Calculated results with some random noise added

rock-salt MgO, complex of Li on the Mg site and a V_Mg vacancy; approximate HSE06; thermodynamic charge transition level (-2/-3) from the valence band 1.44 eV
α-Al2O3, complex of a Si_Al substitution and a Ti_Al substitution; approximate HSE06; ε(+1/0) − E_V 6.02 eV